Estimates, from a fitted model

# ML-estimated band gap E_g [eV]; ML-estimated enthalpy of formation [eV/atom]; ML-estimated thermal conductivity [W/(m K)]
As2Se2.4S0.6: 1.9 -0.17 1.2
Cu0.09Na2.91N: 1.1 0.01 3.4
Rh0.8Ni0.2BS3: 1.1 -0.55 5.8
MnCeO3: 1.3 -2.99 3.4
potassium bismuthate (KBiO3): 2.4 -1.30 3.1
La2.92Ca0.08OsO7: 1.3 -3.02 2.0
CsHgAs0.25Sb0.75Se3: 1.7 -0.59 0.30
olivine NiLiAsO4: 4.3 -1.72 4.0
Mn0.24TePb0.76: 0.49 -0.37 1.0
indium telluride chloride (InTeCl): 2.4 -0.80 1.1
GdTbO3: 5.4 -3.82 2.2
SSeSr: 2.0 -1.64 1.9
ZnCu2Si0.23Sn0.77S4: 1.7 -0.61 2.9
La3AgGeSe7 (space group P63): 2.0 -1.58 0.74
Gd4S3O4: 2.6 -3.14 3.2
Sc2MnSe3.76O0.24: 1.9 -1.69 2.7
Ta2SrRb2O7: 3.8 -2.99 1.8
FeGdSe3O9: 2.8 -1.62 1.9
cubic PbSe0.9972I0.0028 (space group Fm-3m): 0.23 -0.50 1.7
Sr2V1.95Ti0.05O7: 2.9 -2.94 2.1
BaTaPO2: 1.1 -2.53 3.0
LaGd2Al3W2O15: 4.1 -3.17 2.7
Rb0.2Na0.8BiS2: 1.1 -0.76 0.74
Ga2Se1.4Te1.6: 1.6 -0.65 1.9